Calculated results with some random noise added

| Formula | Case | Functional | Transition level above valence band (0/-1) [eV] |
|---|---|---|---|
| monoclinic HfO2 | C on O's site next to Ca on Hf's site | approximate HSE06 | 3.36 |